# Neural-network predictions for real and hypothetical materials

tetragonal SrTiN$_{2}$(001) on pyroxene-type BiGaO$_{3}$(001) by ML-r²SCAN+rVV10 with HSE06 band edges → conduction-band edge of SrTiN$_{2}$ above that of BiGaO$_{3}$ 1.0 eV
Amm2 BaTiO3(010) on R-3m Ca2PI(10-14) by ML-r²SCAN+rVV10 with HSE06 band edges → conduction-band edge of BaTiO$_{3}$ above that of Ca$_{2}$PI -1.8 eV
tetragonal SnO(001) on cubic La$_{2}$O$_{3}$(110) by ML-r²SCAN+rVV10 with HSE06 band edges → conduction-band edge of SnO above that of La$_{2}$O$_{3}$ -3.2 eV
Pmc21 AlGaN2(100) [wurtzite (11-20)] on P63/mmc WS2(0001) by ML-r²SCAN+rVV10 with HSE06 band edges → conduction-band edge of AlGaN$_{2}$ above that of WS$_{2}$ 1.9 eV
rhombohedral NaInSe$_{2}$(01-12) on cubic Ag$_{2}$O(110) by ML-r²SCAN+rVV10 with HSE06 band edges → conduction-band edge of NaInSe$_{2}$ above that of Ag$_{2}$O 0.2 eV
R-3 CaSnO3(10-14) on C2/m HgCdO2(100) by ML-r²SCAN+rVV10 with HSE06 band edges → conduction-band edge of CaSnO$_{3}$ above that of HgCdO$_{2}$ 1.7 eV
I-42m Zr3GeO8(001) on P-3c1 Mg4Nb2O9(0001) by ML-r²SCAN+rVV10 with HSE06 band edges → conduction-band edge of Zr$_{3}$GeO$_{8}$ above that of Mg$_{4}$Nb$_{2}$O$_{9}$ -0.6 eV
tetragonal AgInS$_{2}$(101) on tetragonal CuGaS$_{2}$(110), lattice match 2 by ML-r²SCAN+rVV10 with HSE06 band edges → conduction-band edge of AgInS$_{2}$ above that of CuGaS$_{2}$ -1.0 eV
pyrochlore La$_{2}$Sn$_{2}$O$_{7}$(100) on half-Heusler YPtSb(110) by ML-r²SCAN+rVV10 with HSE06 band edges → conduction-band edge of La$_{2}$Sn$_{2}$O$_{7}$ above that of YPtSb 0.0 eV
Fm-3m ZrO2(111) on Pbam PbZrO3(011) by ML-r²SCAN+rVV10 with HSE06 band edges → conduction-band edge of ZrO$_{2}$ above that of PbZrO$_{3}$ 0.4 eV
tetragonal SnF$_{4}$(001) on cubic CdTe(110) by ML-r²SCAN+rVV10 with HSE06 band edges → conduction-band edge of SnF$_{4}$ above that of CdTe -1.2 eV
P212121 BaSiO3(001) on Fm-3m Mg2Sn(111) by ML-r²SCAN+rVV10 with HSE06 band edges → conduction-band edge of BaSiO$_{3}$ above that of Mg$_{2}$Sn 1.3 eV
P63/mmc MoSe2(0001) on P21/m HfSe3(001) by ML-r²SCAN+rVV10 with HSE06 band edges → conduction-band edge of MoSe$_{2}$ above that of HfSe$_{3}$ 0.9 eV
cubic SrF$_{2}$(111) on orthorhombic AlInN$_{2}$(010) [wurtzite (10-10)] by ML-r²SCAN+rVV10 with HSE06 band edges → conduction-band edge of SrF$_{2}$ above that of AlInN$_{2}$ 2.2 eV
orthorhombic BaCu$_{2}$Se$_{2}$(101) on cubic Xe(111) by ML-r²SCAN+rVV10 with HSE06 band edges → conduction-band edge of BaCu$_{2}$Se$_{2}$ above that of Xe -1.6 eV
Pm-3m KMgH3(110) on Fm-3m BaO(100) by ML-r²SCAN+rVV10 with HSE06 band edges → conduction-band edge of KMgH$_{3}$ above that of BaO -0.5 eV
P63mc InN(0001)A on R-3 NaBiO3(0001) by ML-r²SCAN+rVV10 with HSE06 band edges → conduction-band edge of InN above that of NaBiO$_{3}$ 0.3 eV
I-42d AgAlS2(101) on Pm-3m Sr3BiN(110) by ML-r²SCAN+rVV10 with HSE06 band edges → conduction-band edge of AgAlS$_{2}$ above that of Sr$_{3}$BiN 0.1 eV
rhombohedral NaHoS$_{2}$(10-14) on trigonal AgScSe$_{2}$(10-14) by ML-r²SCAN+rVV10 with HSE06 band edges (remark: 4f levels left out) → conduction-band edge of NaHoS$_{2}$ above that of AgScSe$_{2}$ 0.4 eV
tetragonal Ba$_{2}$ZnN$_{2}$(101) on tetragonal BaHfN$_{2}$(001) by ML-r²SCAN+rVV10 with HSE06 band edges → conduction-band edge of Ba$_{2}$ZnN$_{2}$ above that of BaHfN$_{2}$ -0.8 eV
R-3m Ba3As2O8(0001) on Fm-3m CrN(100) by ML-r²SCAN+rVV10 with HSE06 band edges → conduction-band edge of Ba$_{3}$As$_{2}$O$_{8}$ above that of CrN 1.1 eV
R-3m Bi2GeTe4(0001) on R-3c Al2O3(0001) by ML-r²SCAN+rVV10 with HSE06 band edges → conduction-band edge of Bi$_{2}$GeTe$_{4}$ above that of Al$_{2}$O$_{3}$ -5.6 eV
Cc Cu2SiSe3(010) on P63mc InN(10-10) by ML-r²SCAN+rVV10 with HSE06 band edges → conduction-band edge of Cu$_{2}$SiSe$_{3}$ above that of InN 1.7 eV
trigonal AlPO$_{4}$(0001) on zinc-blende AlSb(110) by ML-r²SCAN+rVV10 with HSE06 band edges → conduction-band edge of AlPO$_{4}$ above that of AlSb 2.2 eV